ML-r²SCAN+rVV10, with HSE06's ε∞ gives Mg4MnS5 [I-4] a low-frequency dielectric constant of 6.33.
ML-r²SCAN+U and HSE06 predicts that Sn(PO4)Cl [Cmcm] has a low-frequency dielectric constant of 8.2.
ML-PBEsol+U predicts that CdZnO2 [Cmc21] has a low-frequency dielectric constant of 12.2.
ML-r2SCAN gives K3CaCu5C3O12 [Cmce] a low-frequency dielectric constant of 8.2.
ML-r2SCAN gives InAlS3 [P31c] a low-frequency dielectric constant of 11.1.
ML-r²SCAN+rVV10 gives Li2HfS3 [C2/m] a low-frequency dielectric constant of 24.1.
ML-r²SCAN0 predicts that pyrochlore dysprosium stannate has a low-frequency dielectric constant of 16.8.
ML-r2SCAN gives Li4(OH)3F [P21/m] a low-frequency dielectric constant of 4.57.